AgCd2InSe4 [I-42m], Tm on Cd's site
functional: ML-r2SCAN+rVV10 with HSE06 band edges
remark: further charges may be stable; 4f levels left out
transition level above valence band (+1/0): 1.19 eV

cadmium zinc beryllium telluride CdZn₂Be₂Te₅ [P1]
functional: ML-r2SCAN+rVV10
mean electron effective mass: 0.41 electron masses